Neural-network predictions for materials that may not exist (not first-principles results).

Calculations on orthorhombic Cu₂TiSc₂Si₃O₁₃ (Cmm2, orthorhombic) with ML-HSE yield a high-frequency dielectric constant ε∞ of 3.47.
With ML-r²SCAN, we obtain for monoclinic MoVCuO₆ (C2/m, monoclinic) a high-frequency dielectric constant ε∞ of 9.2.
With ML-HSE, we obtain for monoclinic C₁₂H₁₆Cl₂N₄Ni (P2₁/c, monoclinic) a high-frequency dielectric constant ε∞ of 2.80.
With ML-HSE, we obtain for monoclinic WCrLaCaO₆ (Pc, monoclinic) a high-frequency dielectric constant ε∞ of 5.54.
Calculations on orthorhombic SnAu₂SrS₄ (C222₁, orthorhombic) with ML-HSE yield a high-frequency dielectric constant ε∞ of 6.43.
With ML-HSE, we obtain for NaI·2H2O (P-1) a high-frequency dielectric constant ε∞ of 2.51.
Calculations on Cs2Te3 (Cmc21) with ML-r2SCAN and r2SCAN+rVV10 yield a high-frequency dielectric constant ε∞ of 7.19.
With ML-r2SCAN+U and HSE06, we obtain for triclinic Ni₃Th₃LaBa₄O₁₈ (P1, triclinic) a high-frequency dielectric constant ε∞ of 5.48.
With ML-r2SCAN and r2SCAN+rVV10, we obtain for triclinic BiGeS₄ (P-1, triclinic) a high-frequency dielectric constant ε∞ of 7.21.
With ML-HSE, we obtain for monoclinic Ac₄HBr₇F₄ (P2₁, monoclinic) a high-frequency dielectric constant ε∞ of 3.40.
Calculations on rhombohedral MgSe₆O₁₃ (R-3, rhombohedral) with ML-HSE yield a high-frequency dielectric constant ε∞ of 3.62.
With ML-r²SCAN, we obtain for triclinic Lu₂Y₁₂Si₇S₁₀O₂₅ (P1, triclinic) an electronic part of the relative permittivity at the r²SCAN level of 4.51.
With ML-r2SCANh, we obtain for cubic ScLaSrSiO₆ (F-43m, cubic) a high-frequency dielectric constant ε∞ of 4.11.
Calculations on monoclinic HfPbO₄ (P2/c, monoclinic) with ML-r²SCAN yield an electronic part of the relative permittivity at the r²SCAN level of 5.23.
With ML-r²SCAN, we obtain for Sr(ClO4)2 (Fddd) an electronic part of the relative permittivity at the r²SCAN level of 2.43.
With ML-r²SCAN, we obtain for monoclinic RhTmSO₆ (P2₁/c, monoclinic) a high-frequency dielectric constant ε∞ of 4.64.
With ML-r2SCAN and PBEsol+U, we obtain for triclinic W₄TlY₃Cs₂S₂O₂₄ (P-1, triclinic) a high-frequency dielectric constant ε∞ of 3.17.
With ML-r²SCAN, we obtain for Be2GeON2 (Cmc21) an electronic part of the relative permittivity at the r²SCAN level of 4.18.
Calculations on tetragonal Al₂La₂SrO₇ (I4/mmm, tetragonal) with ML-HSE yield a high-frequency dielectric constant ε∞ of 3.92.
With ML-r2SCAN and r2SCAN+rVV10, we obtain for monoclinic Cd₂SO₆H₂ (C2/c, monoclinic) a high-frequency dielectric constant ε∞ of 2.92.
With ML-HSE, we obtain for trigonal PtNbScO₆ (P-31c, trigonal) a high-frequency dielectric constant ε∞ of 5.49.
With ML-HSE, we obtain for tetragonal BiLiCaF₆ (P4₂nm, tetragonal) a high-frequency dielectric constant ε∞ of 2.31.
With ML-r2SCAN and r2SCAN+rVV10, we obtain for trigonal ThCs₂Cl₆ (P-3m1, trigonal) a high-frequency dielectric constant ε∞ of 2.84.
Calculations on CdAu2F8 (P21/c) with ML-HSE yield a high-frequency dielectric constant ε∞ of 2.61.
Calculations on tetragonal CaSiAs₂ (I-42d, tetragonal) with ML-r²SCAN yield an electronic part of the relative permittivity at the r²SCAN level of 9.5.
Calculations on orthorhombic Ti₁₁NiO₂₄ (Immm, orthorhombic) with ML-HSE yield a high-frequency dielectric constant ε∞ of 6.63.
With ML-HSE06, on the structure from r2SCAN+U, we obtain for CrTi2O5 (Cmc21) a high-frequency dielectric constant ε∞ of 5.56.
With ML-r2SCAN+U and HSE06, we obtain for tetragonal MnAl₂O₄ (manganese aluminate) (P4₁22, tetragonal) a high-frequency dielectric constant ε∞ of 3.25.
Calculations on tetragonal HgTeO₄ (I4₁/a, tetragonal) with ML-r²SCAN yield a high-frequency dielectric constant ε∞ of 4.93.
With ML-r²SCAN, we obtain for rhombohedral KGe₂As₃O₁₂ (R-3c, rhombohedral) an electronic part of the relative permittivity at the r²SCAN level of 3.03.
With ML-HSE, we obtain for cubic GaAgRb₂F₆ (Fm-3m, cubic) a high-frequency dielectric constant ε∞ of 2.21.
With ML-r²SCAN, we obtain for triclinic BaGeMoN₂O₃ (P1, triclinic) an electronic part of the relative permittivity at the r²SCAN level of 4.69.